compound & functional & remark & band offset VBM(first layer) − VBM(second layer) [eV] \\
\hline
Hg0.5625Zn0.4375Se/Hg0.1875Mg0.8125Se on MgSe(110) & ML-HSE06 with spin–orbit coupling & this method failed a lab check & 0.75 \\
ZnS1−xTex (x = 0.5625)/ZnS0.5Se0.25Te0.25 interface on Si0.28125Ge0.71875(001) & ML-HSE06 with spin–orbit coupling & this method failed a lab check & 0.43 \\
In0.625Ga0.375As0.125P0.875/In0.0625Ga0.9375As0.875P0.125 interface on InP(001) & ML-HSE06 with spin–orbit coupling & this method failed a lab check & -0.39 \\
AlAs0.875P0.125/In0.3125Ga0.6875P on Zn0.625Cd0.375Se(001) & ML-HSE06 with spin–orbit coupling & this method failed a lab check & -0.22 \\
InxAl1−xAs (x = 0.625)/In0.5625Al0.375Ga0.0625As0.625P0.375 interface on InP(001) & ML-HSE06 with spin–orbit coupling & this method failed a lab check & 0.15 \\
Ge1−xSnx (x = 0.125)/Si0.65625Ge0.25Sn0.09375 interface on InP(001) & ML-HSE06 with spin–orbit coupling & this method failed a lab check & 0.34 \\
AlxGa1−xSb (x = 0.875)/In0.3125Al0.3125Ga0.375As interface on In0.0625Al0.9375Sb(001) & ML-HSE06 with spin–orbit coupling & this method failed a lab check & 0.04 \\
AlxGa1−xSb (x = 0.125)/In0.125Al0.875As0.25Sb0.75 interface on InAs(001) & ML-HSE06 with spin–orbit coupling & this method failed a lab check & 0.46 \\
In0.125Ga0.875As0.6875P0.3125/InxAl1−xAs (x = 0.625) interface on InP(001) & ML-HSE06 with spin–orbit coupling & this method failed a lab check & 0.24 \\
ZnTe/Al0.125Ga0.875As on InP(001) & ML-HSE06 with spin–orbit coupling & this method failed a lab check & 0.00 \\
AlAs1−xPx (x = 0.9375)/AlxGa1−xAs (x = 0.9375) interface on Zn0.6875Cd0.3125S(001) & ML-HSE06 with spin–orbit coupling & this method failed a lab check & -0.58 \\
ZnxMg1−xSe (x = 0.4375)/AlP interface on GaAs(110) & ML-HSE06 with spin–orbit coupling & this method failed a lab check & -0.60 \\